Rough figures, taken from calculations and perturbed at random.

Next is Cl as an interstitial at the interface of In0.5Al0.5As on In0.5Ga0.5As(001) (1.44×10¹⁴ per cm²), where approximate HSE06 puts the segregation energy (from the interior of In0.5Ga0.5As) at about -0.19 eV.
For reference, the approximate r2SCAN migration barrier (in all three dimensions) for Ta migration by the interstitial mechanism in GaP (F-43m, zinc-blende, charge 0, unpaired electrons: 1) (remark: The search reached its limit of time before it had tried every likely hop, so a lower path is likelier than usual; If the spin changes on the way, to 3 unpaired electrons, the barrier in r2SCAN could be as low as 1.66 eV; If the spin changes on the way, to 3 unpaired electrons, the barrier in HSE06 could be as low as 1.70 eV) is about 2.00 eV.
The table lists the approximate r2SCAN+rVV10 with HSE06 band edges electron barrier from the lower sheet into the upper for a PtSSe/PbFI heterobilayer as 0.41 eV.
As for Sb-doped a-Ti0.50Si0.50/Si contact sample 15 (dopant on Si site 4, layer 2, coordination: 1 Ti + 4 Si), the segregation energy from the bulk with approximate r2SCAN (VASP, relaxed) comes out at -0.5 eV.
Q: What is the approximate r2SCAN segregation energy (from the interior of Si0.5Ge0.5) for substitutional Mg on Ge or Si sites at the Si0.5Ge0.5/Si(001) interface (0.84·10¹⁴ at./cm²) (remark: the alloy is an ordered stand-in)? A: 0.08 eV.
Checked the approximate r2SCAN vacancy formation energy for vacancy-assisted diffusion of substitutional Si on Al sites in Al (Fm-3m, fcc) and got about 0.3 eV.
With exchange and correlation described by approximate HSE06, the transition level below conduction band (+1/0) for Ag on Zn's site next to Ga on Zn's site in wurtzite ZnO (P63mc) is 2.3 eV.
Estimated electron barrier for the interface between V5Si3 and AlSb (110) (remark: this method failed its lab check) (approximate r2SCAN with HSE06 band edges): 1.16 eV.
Note that the approximate r2SCAN (Ansatz, relaxing) segregation energy per defect for a Σ19(116) grain boundary in Cu (structure 2) with O at interstitial site 1 is -0.59 eV.
For the (Sn_Ga + P_N) complex in wurtzite GaN, the binding energy (positive if they attract) (between neutral defects) at the approximate HSE06 level of theory is about -0.45 eV.
The table lists the approximate HSE06 migration barrier (along [0 0 1]) for He interstitial migration in ZrSiO4 (I41/amd, zircon-type, q=0) as about 0.49 eV.
Within approximate r2SCAN, the solute-vacancy binding energy (positive if they attract) for Cr migration by the vacancy mechanism in Cu (Fm-3m, fcc, on Cu's site, paired with a vacancy of Cu) comes to about 0.0 eV.
In the case of the AlN/GaN(0001) heterojunction, the valence band offset (AlN less GaN) from approximate HSE06 is about -0.50 eV.
Modelling C on Al's site next to Zr on Al's site in alpha-Al2O3 (R-3c) (remark: C_Al–Zr_Al(0) has rearranged away from the named sites) with approximate HSE06, one finds that the metastable transition level above valence band (+1/0) is 4.13 eV.
Next is the (N_O + N_O) complex in θ-Al2O3 (C2/m), where approximate r2SCAN puts the binding energy (positive if they attract) (N_O(+1) + N_O(+1) → N_O–N_O(+2)) at 2.4 eV.
